Machine-learning estimates, not calculations

ML-estimated r²SCAN+rVV10 predicts that P4/mbm Nb3Si2(110) on Fd-3m LaPt2(110) has a work per unit area to separate the interface into two free surfaces of 3.94 J/m².
ML-estimated r²SCAN+rVV10 predicts that rhombohedral NaBiO<sub>3</sub>(0001) covered by orthorhombic Ag<sub>2</sub>SO<sub>4</sub>(001) has a work per unit area to separate the interface into two free surfaces of 0.64 J/m².
ML-estimated r²SCAN+rVV10 gives MAX-phase Zr<sub>2</sub>InN(0001) covered by hexagonal SrPd<sub>5</sub>(11-21) a work per unit area to separate the interface into two free surfaces of 4.14 J/m².
ML-estimated r²SCAN+rVV10 predicts that rhombohedral TlSbTe<sub>2</sub>(0001) covered by tetragonal CaMoO<sub>4</sub>(112) has a work per unit area to separate the interface into two free surfaces of 0.28 J/m².
ML-estimated r²SCAN+rVV10 predicts that P4/mmm FePt(001) on P63/mmc Er(10-11) has a work per unit area to separate the interface into two free surfaces of 4.19 J/m².
ML-estimated r²SCAN+rVV10 gives Fm-3m NiSi2(111) on C2221 Y3TaO7(110) (remark: this method failed a lab check: work of separation) a work per unit area to separate the interface into two free surfaces of 2.42 J/m².
ML-estimated r²SCAN+rVV10 predicts that chalcopyrite AgAlTe<sub>2</sub>(101) covered by hexagonal ZnO(10-10) has a work per unit area to separate the interface into two free surfaces of 0.88 J/m².
ML-estimated r²SCAN+rVV10 gives Pm-3m ZrIr3(100) on Fm-3m Xe(100) (remark: this method failed a lab check: work of separation) a work per unit area to separate the interface into two free surfaces of 0.29 J/m².